These calculated values have been blurred a little, so none is exact

rutile SnO$_2$, N$_\text{O}$–H$_\text{i}$ pair by approximate DFT-HSE06 (remark: N_O–H_i(+5) may not be converged; the host may rearrange around N_O–H_i(+5); N_O(+4) may not be converged; the host may rearrange around N_O(+4)) -> binding energy E$_b$ (positive means attraction) for (N$_\text{O}$-H$_\text{i}$)[+5] formed from N$_\text{O}$[+4] + H$_\text{i}$[+1] -1.16 eV
diamond cubic Si [Fd-3m], C on Si's site next to interstitial Fe by approximate DFT-HSE06 -> binding energy E$_b$ (positive means attraction) for neutral defects 0 eV
wurtzite GaN [P63mc], Al on Ga's site next to interstitial N by approximate DFT-HSE06 -> binding energy E$_b$ (positive means attraction) for (Al$_\text{Ga}$-N$_\text{i}$)[−1] formed from Al$_\text{Ga}$[0] + N$_\text{i}$[−1] 0.41 eV
c-In$_2$O$_3$, Si$_\text{In}$–F$_\text{i}$ pair by approximate DFT-HSE06 (remark: Si_In–F_i(0) is lower with its parts further apart; Si_In–F_i can rearrange into a lower defect; F_i can rearrange into a lower defect) -> binding energy E$_b$ (positive means attraction) for (Si$_\text{In}$-F$_\text{i}$)[0] formed from Si$_\text{In}$[+1] + F$_\text{i}$[−1] 0.53 eV
wurtzite AlN [P6$_3$mc], Ga$_\text{Al}$–Si$_\text{Al}$ pair by approximate DFT-HSE06 -> binding energy E$_b$ (positive means attraction) for Fermi energy at mid-gap 0.25 eV
α-quartz GeO$_2$ [P3$_1$21], Al$_\text{Ge}$–H$_\text{i}$ pair by approximate DFT-HSE06 -> binding energy E$_b$ (positive means attraction) for neutral defects 4.79 eV
C-type Y$_2$O$_3$, Zr$_\text{Y}$–O$_\text{i}$ pair by approximate DFT-HSE06 -> binding energy E$_b$ (positive means attraction) for (Zr$_\text{Y}$-O$_\text{i}$)[−2] formed from Zr$_\text{Y}$[0] + O$_\text{i}$[−2] 0.52 eV
2H-MoS$_2$ [P6$_3$/mmc], Se$_\text{S}$–Ti$_\text{Mo}$ pair by approximate DFT-HSE06 -> binding energy E$_b$ (positive means attraction) for Fermi energy at the conduction band edge -0.1 eV
beta-Ga$_2$O$_3$ [C2/m], Ca$_\text{Ga}$–Fe$_\text{Ga}$ pair by approximate DFT-HSE06 -> binding energy E$_b$ (positive means attraction) for neutral defects 0.48 eV
diamond-cubic Ge [Fd-3m], Bi on Ge's site next to S on Ge's site by approximate DFT-HSE06 -> binding energy E$_b$ (positive means attraction) for Fermi energy at the conduction band edge 1.26 eV
baddeleyite (ZrO$_2$), Hf$_\text{Zr}$–Si$_\text{Zr}$ pair by approximate DFT-HSE06 -> binding energy E$_b$ (positive means attraction) for (Hf$_\text{Zr}$-Si$_\text{Zr}$)[+1] formed from Hf$_\text{Zr}$[0] + Si$_\text{Zr}$[+1] 0 eV
C [Fd$\bar{3}$m], Al$_\text{C}$–As$_\text{C}$ pair by approximate DFT-HSE06 -> binding energy E$_b$ (positive means attraction) for Fermi energy at the valence band edge 0.09 eV